Machine-learning estimates, not calculations

Q: What does ML-estimated r2SCAN+rVV10 give for the V8N(110)/HfGe2(001) interface?
A: The work of separation W_sep is 3.79 J/m^2.

Task: estimate the ML-estimated r2SCAN+rVV10 result for Pnma Pd3B(010) on P63/mmc Re(0001).
Answer: work of separation W_sep 3.98 J/m^2

Q: What does ML-estimated r2SCAN+rVV10 give for the Pd7Se2(001)/CuGaS2(110) interface (remark: this method failed a lab check: work of separation)?
A: The work of separation W_sep is 1.35 J/m^2.

Task: estimate the ML-estimated r2SCAN+rVV10 result for the Mg(0001)/CoPt(100) interface.
Answer: work of separation W_sep 3.63 J/m^2

Q: What does ML-estimated r2SCAN+rVV10 give for the CuAu3(100)/ZrPtGe(100) interface?
A: The work of separation W_sep is 3.91 J/m^2.

Task: estimate the ML-estimated r2SCAN+rVV10 result for the Ta2C(10-10)/K2PtCl6(100) interface (remark: this method failed a lab check: work of separation).
Answer: work of separation W_sep 2.39 J/m^2

Q: What does ML-estimated r2SCAN+rVV10 give for the Ag(111)/MgTiO3(10−14) interface (remark: this method failed a lab check: a work of adhesion's change between two substrates)?
A: The work of separation W_sep is 0.7 J/m^2.

Q: What does ML-estimated r2SCAN+rVV10 give for the Re(10-10)/TiB(210) interface?
A: The work of separation W_sep is 5.73 J/m^2.